Estimates, from a fitted model

Columns: ML-estimated zero-frequency dielectric constant; ML-estimated high-frequency dielectric constant; ML-estimated Debye temperature θ_D [kelvin]; ML-estimated energy of formation [eV/atom]; ML-estimated fundamental band gap [eV]
Ag1 S3 Te1 Tl1 (Iba2, No. 45): 19.9 7.7 146 -0.16 1.76
Ge2 Mg1 S7 Sr2: 9.3 4.55 289 -1.4 3.20
Mg1 O4 Rb1 V1: 7.0 2.89 355 -2.7 3.62
Mg2Hg3Cd8Te13: 11.8 7.7 153 -0.49 1.13
Sr2FeGe2O7: 9.5 2.98 375 -2.4 2.85
SrMnIr2O6: 16.5 9.6 353 -1.7 0.45
Al2 O7 Pr2 Sr1: 19.5 4.00 570 -3.6 5.20
Mg1 O8 Pt1 Ta2: 17.8 5.1 435 -2.5 2.72
Ce1 Ge1 S6 Ta1 (Pnma, No. 62): 19.2 7.2 258 -1.2 1.54
PbZr0.1Ti0.9O3 (P4mm, No. 99): 133 5.8 314 -2.5 3.65
Cl1 Li1 O3 (P213, No. 198): 5.7 2.48 360 -0.77 7.98
Ga3 Nd2 P5: 21.3 12.5 359 -1.0 0.84
Au6 Br7: 7.0 5.6 85.1 -0.09 2.42
B9.75Al3.25N2: 14.8 7.8 1016 -0.42 1.77
La3 O11 Si2 V1: 13.6 3.65 441 -3.4 3.30
ZnTiN2: 18.7 6.8 509 -1.0 2.49
Ge4 Nb2 O19 Sr4 Zn2: 15.5 3.42 400 -2.6 3.89
Ba5 Mg3 O24 Si3 Ta4: 15.3 3.54 412 -3.3 4.60
Ba1 C1 S3: 9.4 4.17 206 -1.1 3.71
Ba1.85Mg0.15HoNbLa0.018O6.04: 37.0 4.43 444 -3.4 3.81
Hf1 La2 Mg1 O6: 24.9 4.20 442 -3.7 5.44
As2 Hg1 Ni1 O7: 9.5 3.61 327 -1.3 2.93
RbZnBSb2O8 (P-1): 9.4 3.05 354 -2.0 3.68
Ba1 Bi2 Br8: 13.9 4.82 125 -1.2 2.71